| formula | symmetry | system | theory | remark | result |
|---|---|---|---|---|---|
| Ag2 K2 Te4 Th1 | C2/m | T = 300 K | ML-r2SCAN+rVV10 | - | kL (no isotope scattering) 0.75 W/(m K) |
| InAlP2 (001) with a Hf3Rh5 overlayer | - | - | ML-r2SCAN | - | interfacial energy σ 0.57 J/m^2 |
| junction between InGaAs (68.75% In) and Al0.75Ga0.25As0.4375Sb0.5625 grown on InP(001) | - | - | ML-HSE06+SOC | this method failed a lab check | hole barrier from the first layer into the second layer -0.09 eV |
| amorphous Al73La27 oxide | - | - | ML-r2SCAN+rVV10 | a learned potential made the glass | Young's modulus of elasticity 112 GPa |
| Br1 Ca2 P1 | R-3m | - | ML-r2SCAN | - | static dielectric constant 11.8 |
| SiO2-doped SnO2 glass (19 mol% SiO2) | - | - | ML-r2SCAN with HSE06's shift | a learned potential made the glass; this method failed a lab check | estimated E_Tauc 2.60 eV |
| As1 Ba2 Bi1 Ca2 O1 | I4mm | - | ML-r2SCAN+rVV10 | - | modulus of elasticity in shear 30.3 GPa |
| rhombohedral GeTe (11-20) covered by Bi2O2Se (101) | - | - | ML-r2SCAN+rVV10 with HSE06 band edges | - | hole barrier from the film into the substrate -1.07 eV |
| TiP on CdSe(0001) | - | - | ML-r2SCAN with HSE06 band edges | this method failed a lab check | φBn -0.31 eV |
| crystalline HfAlN2 gate on a-ZrO2 | - | - | ML-r2SCAN | a learned potential made the glass | unrelaxed W_sep 3.55 J/m^2 |
| Cu1 S2 Y1 | Pnma | - | ML-r2SCANh | - | static dielectric constant 13.4 |
| O5 P1 Sb1 | C2/c | - | ML-r2SCAN | without LO-TO splitting | highest optical phonon frequency at Γ 1145 cm-1 |
| Na2 Rb2 Se1 Te1 | P4mm | - | ML-r2SCAN and r2SCAN+rVV10 | - | high-frequency dielectric constant ε∞ 3.73 |
| CoSnTa2O8 | C2/m | - | ML-r2SCAN+U | without LO-TO splitting | highest optical phonon frequency at Γ 865 cm-1 |
| ZnMoO4 | Pna21 | - | ML-r2SCAN | - | bulk modulus B 43.6 GPa |
| Ca3 Mg1 O8 Sn2 | C2/c | - | ML-r2SCAN | without LO-TO splitting | highest optical phonon frequency at Γ 675 cm-1 |
| SmBiTe3 | Pnma | - | ML-r2SCAN | - | ε_elec from r2SCAN 14.3 |
| Mo1 O12 Si2 Sn1 Zr2 | P-4 | (211)-oriented surface | ML-r2SCAN+rVV10 | - | ionisation energy 5.89 eV |
| B2O3-SiO2-La2O3 glass (molar ratio 35.5:55.1:9.4) | - | - | ML-r2SCAN+rVV10 | a learned potential made the glass | Young's modulus of elasticity 48.2 GPa |
| Bi2 Ni1 | Fm-3m | (111)-oriented surface | ML-r2SCAN+rVV10 | - | surface energy σ 0.55 J/m^2 |
| Ga2O3-ZnO-MgO glass (molar ratio 38.9:47.2:13.9) | - | - | ML-r2SCAN | a learned potential made the glass | static k value 11.5 |
| Au3 Ga3 Sr1 | Pmmn | - | ML-r2SCAN | - | ΔEf -0.51 eV atom⁻¹ |
| Y8TlIn3Bi4 | I4mm | - | ML-r2SCAN+rVV10 | - | bulk modulus B 60 GPa |
| film of V2AlC (0001) on HgF2 (110) | - | - | ML-r2SCAN+rVV10 with HSE06 band edges | this method failed a lab check | φBn -0.20 eV |